- BaO<sub>2</sub>(001) with a Cs<sub>2</sub>PbCl<sub>6</sub>(100) overlayer: ML-r²SCAN+rVV10 with HSE06 band edges band offset VBM(Cs<sub>2</sub>PbCl<sub>6</sub>) − VBM(BaO<sub>2</sub>) -1.10 eV
- MgNi2P2 (I4/mmm), Mg migration by the interstitial mechanism, path: the easiest: ML-r²SCAN on a learned potential's paths migration energy 0.34 eV